formula  functional  remark  electron barrier [eV]
Sc<sub>2</sub>Pt/SiGe(110)  ML-r2SCAN with HSE06 band edges  this method failed a lab check  0.49